Calculated results with some random noise added

| Compound | Case | Functional | Binding energy (Fermi level at the valence band's top) [eV] |
|---|---|---|---|
| hafnon, HfSiO4 | F_O-V_O complex | approximate HSE06 | 0.31 |